Estimated by a model fitted to DFT

compound, theory, remark, work of separation [J/m²]
Ca(110) deposited on Ga2AsP(100) [zincblende (110)], surrogate r2SCAN+rVV10, this method failed a lab check: work of separation, 2.32
CoPt(001) deposited on TiRe(110), surrogate r2SCAN+rVV10, -, 5.18
Fe3Al(111) deposited on VTc(111), surrogate r2SCAN+rVV10, -, 6.3
Pm-3m TiRe(111) on Im-3m W(111), surrogate r2SCAN+rVV10, -, 8.57
V3B4(001) deposited on YCuO2(11-22), surrogate r2SCAN+rVV10, this method failed a lab check: work of separation, 2.26
Ru(0001) deposited on ZrGe(110), surrogate r2SCAN+rVV10, -, 3.48
Fm-3m Na2Te(110) on P3121 GeO2(10-11), surrogate r2SCAN+rVV10, -, 1.31
NiTe2(0001) deposited on PdCoO2(01-12), surrogate r2SCAN+rVV10, -, 0.96
Im-3m Ta(110) on P4/mmm SrNb4O6(001), surrogate r2SCAN+rVV10, -, 2.17
Pnma SrNbO3(010) on P-31m CdAs2O6(10-10), surrogate r2SCAN+rVV10, this method failed a lab check: work of separation, 4.26
Nb3Au(100) deposited on PdCu3(100), surrogate r2SCAN+rVV10, -, 4.05
Hf2Si(101) deposited on PtSb(10-10), surrogate r2SCAN+rVV10, -, 2.69
In(101) deposited on TiSi2(001) [Cmcm], surrogate r2SCAN+rVV10, -, 1.39
V(110) deposited on CaPtO3(001), surrogate r2SCAN+rVV10, this method failed a lab check: work of separation, 4.99
Pm-3m YMg(100) on P-3c1 Mg4Ta2O9(0001), surrogate r2SCAN+rVV10, this method failed a lab check: work of separation, 1.22
BaSiN2(010) deposited on SrNb2O6(010), surrogate r2SCAN+rVV10, -, 0.59